formula & space group & theory & surface energy per unit area [J m⁻²] \\
\hline
(10$\bar{1}$2) PbZnY surface & P6$_{3}$/mmc & ML-r²SCAN & 0.87 \\